{"compound": "K7H11PtAu2", "space_group": "P-3m1", "method": "ML-HSE06", "remark": "without LO-TO splitting", "highest-frequency Γ mode without LO–TO splitting [cm⁻¹]": 2082}
{"compound": "CaMg2 on BeTe(110)", "method": "ML-r2SCAN", "energy per unit interface area [J/m^2]": -1.3}
{"compound": "LiI(100) [Fm-3m]/CaSe(100) [Fm-3m] junction", "method": "ML-r2SCAN+rVV10 with HSE06 band edges", "valence band offset Ev(LiI) − Ev(CaSe) [eV]": -0.7}
{"compound": "Ge-Se-Sn-Sb glass (27 at.% Se, 20 at.% Sn and 18 at.% Sb, balance Ge)", "method": "ML-r2SCAN+rVV10", "remark": "a learned potential made the glass", "elastic modulus (E) [GPa]": 39}
{"compound": "HfTi2N4", "space_group": "Cmcm, No. 63", "method": "ML-r2SCAN", "G [GPa]": 166}
{"compound": "BaGeO3/YAl0.75Sc0.25O3 on LaAlO3(001)", "method": "an ML model of a dielectric-dependent hybrid + spin-orbit coupling", "remark": "this method failed a lab check", "conduction band offset Ec(YAl0.75Sc0.25O3) − Ec(BaGeO3) [eV]": 3.9}
{"compound": "Ni3S2(10-11) [R32] contact on SiO2(10-11) [P3221], fit 2", "method": "ML-r2SCAN+rVV10 with HSE06 band edges", "remark": "this method failed a lab check", "Schottky barrier Φn [eV]": 3.8}
{"compound": "Mg6Be2ZnTe9", "space_group": "P63, No. 173", "method": "ML-HSE06", "predicted VBM–CBM gap [eV]": 3.1}
{"compound": "silicon lanthanum oxide glass (Si0.78La0.22O1.89)", "method": "an ML model of a learned potential", "ρ [g/cm^3]": 3.1}
{"compound": "TiSnTe4", "space_group": "R3m", "method": "ML-r2SCAN+rVV10", "B0 [GPa]": 29}
{"compound": "Im-3m Fe(110) on Pnma LaFeO3(110)", "method": "ML-r2SCAN+rVV10 with HSE06 band edges", "remark": "this method failed a lab check", "Schottky barrier Φn [eV]": 1.4}
{"compound": "ZnS", "space_group": "P63mc", "system": "interstitial Zn", "method": "ML-r2SCAN with HSE06 band edges", "remark": "further charges may be stable", "(1+/0) level relative to the valence band maximum [eV]": 2.4}
{"compound": "RbLiMgS2", "space_group": "I-4m2, No. 119", "system": "temperature: 300", "method": "ML-r2SCAN+rVV10", "direction-averaged phonon thermal conductivity of the isotopically pure crystal at room temperature from the Boltzmann transport equation with r2SCAN [W/mK]": 2.8}
{"compound": "Y5Ga12CoNiSn", "space_group": "Im-3m, No. 229", "method": "ML-r2SCAN", "room-temperature resistivity [micro-ohm cm]": 38}
{"compound": "CeV3In3F15", "space_group": "P312", "method": "ML-r2SCAN+U", "electron effective mass [mₑ]": 32}
{"compound": "La6Ni3Te22Se(1 1 1) surface", "space_group": "P1, No. 1", "method": "ML-r2SCAN", "γ_surf [J/m^2]": 0.3}
{"compound": "Mg2GeSn8", "space_group": "P4/mmm, No. 123", "method": "ML-r2SCAN", "free-carrier plasma frequency [eV]": 6.5}
{"compound": "PrMg2Zn2BS7", "space_group": "Pna21", "system": "S on B's site", "method": "ML-r2SCAN with HSE06 band edges", "remark": "further charges may be stable; 4f levels left out", "(1+/0) level relative to the valence band maximum [eV]": 1.2}
{"compound": "La4Ni3RuSi4(1 1 0) surface", "space_group": "P-4m2, No. 115", "method": "ML-r2SCAN", "adsorption energy E_ads of H at the r2SCAN level [eV]": -0.8}
{"compound": "S-Te-As glass (21 at.% Te and 3 at.% As, balance S)", "method": "ML-r2SCAN", "remark": "a learned potential made the glass", "static relative permittivity εr": 10}
{"compound": "Ni2SbTe2 in bilayer form", "method": "ML-r2SCAN+rVV10", "remark": "this method failed a lab check", "ideal work of separation [J/m^2]": 0.42}
{"compound": "Zr2NiAl", "space_group": "F-43m", "system": "(100) surface", "method": "ML-r2SCAN", "E_vac − EF [eV]": 3.8}
{"compound": "CsH6C9SeN5(0 1 0) surface", "space_group": "Pnma, No. 62", "method": "ML-r2SCAN+rVV10", "γ_surf [J/m^2]": 0.2}
{"compound": "Ba2PrAlSe5", "space_group": "Cmc21, No. 36", "method": "ML-r2SCAN+rVV10", "hole effective mass mh* [mₑ]": 1.2}
{"compound": "Na3Ta3Se4N2(0 0 1) surface", "space_group": "Fddd, No. 70", "method": "ML-r2SCAN", "γ_surf [J/m^2]": 0.3}
{"compound": "HgCdTe2(100) [P-4m2] [zincblende (110)]/SiC(110) [F-43m] junction", "method": "ML-r2SCAN+rVV10 with HSE06 band edges", "valence band offset Ev(HgCdTe2) − Ev(SiC) [eV]": 1.0}
{"compound": "Mg2Zn3ScS8", "space_group": "C2/m", "method": "ML-r2SCAN", "free-carrier plasma frequency [eV]": 1.8}
{"compound": "Y3Ni2Sn2(0 1 1) surface", "space_group": "Immm, No. 71", "method": "ML-r2SCAN", "γ_surf [J/m^2]": 1.1}
{"compound": "In0.125Ga0.875Sb/In0.9375Ga0.0625As0.875Sb0.125 on GaAs(110)", "method": "ML-HSE06 + spin-orbit coupling", "remark": "this method failed a lab check", "valence band offset Ev(In0.125Ga0.875Sb) − Ev(In0.9375Ga0.0625As0.875Sb0.125) [eV]": 0.6}
{"compound": "Ta3Sn gate electrode on amorphous HfO2", "method": "ML-r2SCAN", "remark": "a learned potential made the glass; this method failed a lab check", "metal gate effective work function [eV]": 4.0}
{"compound": "Si0.78125Ge0.21875/GaAs0.375P0.3125Sb0.3125 heterojunction, strained to GaAs (110)", "method": "ML-HSE06 + spin-orbit coupling", "remark": "this method failed a lab check", "valence band offset Ev(Si0.78125Ge0.21875) − Ev(GaAs0.375P0.3125Sb0.3125) [eV]": -0.2}
{"compound": "CaPt2Cu3(20-21) surface", "space_group": "P6/mmm, No. 191", "method": "ML-r2SCAN", "E_vac − EF [eV]": 4.0}